GaN covered by a-Sr0.5P0.5O1.07N0.46 was studied in ML-r2SCAN with hybrid band edges (remark: a learned potential made the glass; this method failed a lab check), where its conduction band offset (Sr0.5P0.5O1.07N0.46 minus GaN) equals 2.7 eV.

a film of Im-3m Li(100) on R-3m Al4C3(0001), coincidence cell 2 was studied in ML-r2SCAN+rVV10 (remark: this method failed a lab check), where its separation work equals 0.8 J/m².

Pd(111)/single-layer GeS was studied in ML-r2SCAN+rVV10, where its Wad (unrelaxed) equals 2.3 J/m².

BL Ga2Si2O5(OH)4 (SG #1) was studied in ML-r2SCAN+rVV10 (remark: this method failed a lab check), where its interfacial work of separation equals 0.37 J/m².

As vacancy in BaSrAs2 (P-62m) was studied in ML-DFT-HSE06 (remark: further charges may be stable), where its (1+/0) donor level above the valence band equals 0.7 eV.

amorphous Ta70Al15Mg15 oxynitride with 13% N was studied in ML-DFT-r2SCAN (remark: a learned potential made the glass), where its predicted electronic band gap taking tail states into account equals 3.1 eV.

the (10-12) Ti2Co3Si surface (No. 194) was studied in ML-DFT-r2SCAN, where its CO adsorption energy (r2SCAN) equals -2.8 eV.

largely disordered Cr3Ca on amorphous Al2O3 with 2 O/nm² between them was studied in ML-DFT-r2SCAN (remark: a learned potential made the glass), where its W_sep (unrelaxed) equals 3.4 J/m².

Within ML-DFT-HSE06, the Al_Mg defect in Mg3MoN4 (No. 31) (remark: further charges may be stable) is found to have a (1+/0) donor level above the valence band of 3.5 eV.

Within ML-r2SCAN+rVV10, Ge37Si7Te19S37 glass (remark: a learned potential made the glass) is found to have an elastic modulus of 25 GPa.

Within ML-r2SCAN+rVV10, P42/mnm MgF2(110) on Pnma Mg2SiO4(100) (remark: this method failed a lab check) is found to have a separation work of 1.0 J/m².

Within ML-r2SCAN+U, the (110) LaY7O12 surface (No. 15) is found to have a surface formation energy of 1.2 J/m².

Within an ML model of a learned potential, Ge23Si11Te32Se34 glass is found to have a mass per unit volume of 4.4 g/cm^3.

Within ML-r2SCAN+U, LuV5Mo4O25 (No. 62) is found to have a shear modulus of 30 GPa.

Pt2CuH2 (I4/mmm) was studied in ML-DFT-r2SCAN, where its intrinsic resistivity at 300 K equals 7 micro-ohm cm.

Within ML-r2SCAN+U, K3Mn2TlPbCl11 (I4/mcm) is found to have an effective mass of electrons of 2.2 m0.

Within ML-r2SCAN+U, Cu3NiMn2O8 (No. 166) (calculated at 300 K) is found to have an isotopically pure lattice thermal conductivity of 10 W m⁻¹ K⁻¹.

Within ML-r2SCAN with hybrid band edges, single-layer WSe2 covered by a-Be0.9Y0.1O1.05 (remark: a learned potential made the glass; this method failed a lab check) is found to have a conduction band offset (Be0.9Y0.1O1.05 minus WSe2) of 3.0 eV.

Within ML-DFT (LDA), NaAcSnTe4 (No. 26) is found to have a B0 of 30 GPa.

CaIn2As2 (No. 166) was studied in ML-r2SCAN+rVV10 (remark: without LO-TO splitting), where its ω_max(Γ) equals 225 cm⁻¹.

Within ML-r2SCAN+rVV10, In18Hf17Si52Te13 glass (remark: a learned potential made the glass) is found to have a density (d) of 6.2 g/cm^3.

the (10-14) MgHgO2 surface (No. 166) was studied in ML-r2SCAN+rVV10, where its ionization energy equals 6.0 eV.

CdI2O6 (2L) was studied in ML-r2SCAN+rVV10 (remark: this method failed a lab check), where its interfacial work of separation equals 0.79 J/m².

Within ML-DFT-r2SCAN, Pb3TeO6 (No. 12) is found to have an isotopically pure average lattice thermal conductivity at 300 K (r2SCAN, BTE) of 1.1 W m⁻¹ K⁻¹.